crystal & symmetry & functional & estimated band gap [eV] \\
\hline
monoclinic Cs$_{3}$NaW$_{2}$O$_{8}$ & C2/c, #15 & ML-HSE06 & 6.46 \\
monoclinic SnTeS$_{4}$ & P2/m, #10 & ML-HSE06 & 1.01 \\